These calculated values have been blurred a little, so none is exact

Within approximate HSE06 hybrid DFT, F on O's site next to Ta on Sn's site in rutile SnO2 in P42/mnm is found to have an association energy for neutral pair from neutral constituents (> 0 is attractive) of -0.31 eV.
The carbon-hydrogen pair (C_Ga–H_i) in wurtzite GaN in #186 was studied in approximate HSE06 hybrid DFT, where its association energy for (C_Ga–H_i)⁰ formed from C_Ga⁺ + H_i⁻ (> 0 is attractive) equals 2.84 eV.
The indium-tantalum pair (In_Hf–Ta_Hf) in monoclinic HfO2 in #14 was studied in approximate HSE06 hybrid DFT, where its association energy for E_F = E_v + E_g/2 (> 0 is attractive) equals 0.43 eV.
The aluminum-hydrogen pair (Al_C–H_i) in diamond (C) was studied in approximate HSE06 hybrid DFT, where its association energy for neutral pair from neutral constituents (> 0 is attractive) equals 3.36 eV.
Within approximate HSE06 hybrid DFT, the calcium-germanium pair (Ca_Al–Ge_Al) in 2H-AlN is found to have an association energy for (Ca_Al–Ge_Al)²⁻ formed from Ca_Al⁻ + Ge_Al⁻ (> 0 is attractive) of -0.39 eV.
The silicon-silicon pair (Si_As–Si_As) in zinc-blende GaAs was studied in approximate HSE06 hybrid DFT, where its association energy for neutral pair from neutral constituents (> 0 is attractive) equals 0.1 eV.
The gallium-lanthanum pair (Ga_Al–La_Al) in sapphire (Al2O3) was studied in approximate HSE06 hybrid DFT, where its association energy for (Ga_Al–La_Al)⁰ formed from Ga_Al⁰ + La_Al⁰ (> 0 is attractive) equals -0.01 eV.
The phosphorus-vacancy pair (P_Se–Va_W) in 2H-WSe2 was studied in approximate HSE06 hybrid DFT (remark: P_Se–v_W(+1) can rearrange into a lower defect; P_Se–v_W can rearrange into a lower defect), where its association energy for p-type limit, E_F = E_v (> 0 is attractive) equals 0.87 eV.
The nitrogen-vacancy pair (N_P–Va_Ga) in zinc-blende GaP in #216 was studied in approximate HSE06 hybrid DFT (remark: N_P–v_Ga can rearrange into a lower defect; v_Ga can rearrange into a lower defect), where its association energy for (N_P–Va_Ga)³⁻ formed from N_P⁰ + Va_Ga³⁻ (> 0 is attractive) equals 0.58 eV.
Within approximate HSE06 hybrid DFT, B on Si's site next to F on O's site in alpha-quartz SiO2 in P3221 is found to have an association energy for (B_Si–F_O)⁰ formed from B_Si⁻ + F_O⁺ (> 0 is attractive) of 3.57 eV.
Within approximate HSE06 hybrid DFT, the nitrogen-nitrogen pair (N_O–N_O) in ZrSiO4 in #141 is found to have an association energy for (N_O–N_O)⁺ formed from N_O⁰ + N_O⁺ (> 0 is attractive) of 2.72 eV.
The phosphorus-yttrium pair (P_Si–Y_Hf) in hafnon (HfSiO4) was studied in approximate HSE06 hybrid DFT, where its association energy for (P_Si–Y_Hf)⁰ formed from P_Si⁺ + Y_Hf⁻ (> 0 is attractive) equals 0.88 eV.
Within approximate HSE06 hybrid DFT, the boron-magnesium pair (B_Si–Mg_Si) in 4H-SiC (remark: B_Si–Mg_Si can rearrange into a lower defect) is found to have an association energy for (B_Si–Mg_Si)⁰ formed from B_Si⁻ + Mg_Si⁺ (> 0 is attractive) of 0.64 eV.
Within approximate HSE06 hybrid DFT, the nitrogen-vacancy pair (N_O–Va_O) in HfZrO4 in #7 (an ordered alloy) (remark: a level of N_O–v_O may be missing) is found to have an association energy for n-type limit, E_F = E_c (> 0 is attractive) of -0.09 eV.
The aluminum-carbon pair (Al_Zr–C_O) in monoclinic ZrO2 was studied in approximate HSE06 hybrid DFT, where its association energy for (Al_Zr–C_O)³⁻ formed from Al_Zr⁻ + C_O²⁻ (> 0 is attractive) equals -0.1 eV.
Within approximate HSE06 hybrid DFT, the calcium-vacancy pair (Ca_Y–Va_O) in C-type Y2O3 is found to have an association energy for neutral pair from neutral constituents (> 0 is attractive) of 3.89 eV.
The aluminum-tin pair (Al_Si–Sn_Si) in diamond cubic Si in #227 was studied in approximate HSE06 hybrid DFT, where its association energy for (Al_Si–Sn_Si)⁻ formed from Al_Si⁻ + Sn_Si⁰ (> 0 is attractive) equals 0.08 eV.
Mg on Cu's site next to Na on Cu's site in Cu2O in Pn-3m was studied in approximate HSE06 hybrid DFT, where its association energy for p-type limit, E_F = E_v (> 0 is attractive) equals 0.73 eV.
The carbon-rhenium pair (C_S–Re_W) in 2H-WS2 was studied in approximate HSE06 hybrid DFT (remark: the donor level of Re_W is probably too deep), where its association energy for (C_S–Re_W)⁻ formed from C_S⁻ + Re_W⁰ (> 0 is attractive) equals 1.12 eV.
A calcium–fluorine divacancy (Va_Ca–Va_F) in alpha-CaF2 was studied in approximate HSE06 hybrid DFT (remark: the host may rearrange around v_Ca–v_F(+2); a lower state of v_Ca–v_F(+2) may be missing; the host may rearrange around v_Ca(+1); a lower state of v_Ca(+1) may be missing), where its association energy for (Va_Ca–Va_F)²⁺ formed from Va_Ca⁺ + Va_F⁺ (> 0 is attractive) equals -0.49 eV.
The carbon-niobium pair (C_S–Nb_Mo) in molybdenite (MoS2) in #194 was studied in approximate HSE06 hybrid DFT, where its association energy for (C_S–Nb_Mo)²⁻ formed from C_S⁻ + Nb_Mo⁻ (> 0 is attractive) equals -1.22 eV.
The hafnium-lithium pair (Hf_Ga–Li_Ga) in monoclinic Ga2O3 was studied in approximate HSE06 hybrid DFT, where its association energy for (Hf_Ga–Li_Ga)⁰ formed from Hf_Ga⁺ + Li_Ga⁻ (> 0 is attractive) equals 0.97 eV.
The nitrogen-vacancy pair (N_B–Va_B) in hexagonal BN was studied in approximate HSE06 hybrid DFT (remark: N_B–v_B(+2) may not be converged; N_B(+2) may not be converged; v_B can rearrange into a lower defect), where its association energy for (N_B–Va_B)²⁺ formed from N_B²⁺ + Va_B⁰ (> 0 is attractive) equals 4.29 eV.
Within approximate HSE06 hybrid DFT, the lithium-tin pair (Li_Zn–Sn_Ga) in InGaZnO4 in #10 (an ordered alloy) is found to have an association energy for (Li_Zn–Sn_Ga)²⁺ formed from Li_Zn⁺ + Sn_Ga⁺ (> 0 is attractive) of -0.42 eV.